Neural-network predictions:

Within ML-r²SCAN, monoclinic YbAgW₂O₈ (P2/c) (300 K) is found to have a tunnelling percent of conductivity of 22. Within ML-r²SCAN, tetragonal Sr₆ZnNi₂O₆F₆ (I4/mmm) (300 K) is found to have a tunnelling percent of conductivity of 16. monoclinic LaMg₈P₁₁ (C2/m) (300 K) was studied in ML-r²SCAN, where its tunnelling percent of conductivity equals 11. Within ML-r2SCAN+rVV10, K2PtCl4 (P4/mmm) (at 300 K) is found to have a tunnelling percent of conductivity of 13. Within ML-r2SCAN+rVV10, monoclinic PtP₂S₆ (C2) (300 K) is found to have a tunnelling percent of conductivity of 0. Within ML-r2SCAN+U, tetragonal CuVSbO₆ (P4₂nm) (300 K) is found to have a tunnelling percent of conductivity of 9. Within ML-r2SCAN+rVV10, rhombohedral ordered SrSe₀.₇₅S₀.₂₅ (R3̄m) (300 K) is found to have a tunnelling percent of conductivity of 2. Within ML-r2SCAN+U, Ca2MnGeO6 (P21/c) (at 300 K) is found to have a tunnelling percent of conductivity of 10. Within ML-r2SCAN+U, trigonal Cu₂FeCrO₄ (P3̄m1) (300 K) is found to have a tunnelling percent of conductivity of 1. monoclinic Sr₂CaCuCr₂F₁₄ (C2/c) (300 K) was studied in ML-r2SCAN+U, where its tunnelling percent of conductivity equals 43. monoclinic HfZr₂S₆ (C2/m) (300 K) was studied in ML-r2SCAN+rVV10, where its tunnelling percent of conductivity equals 2. cubic Sc₂Pd₂O₇ (Fd3̄m) (300 K) was studied in ML-r²SCAN, where its tunnelling percent of conductivity equals 5.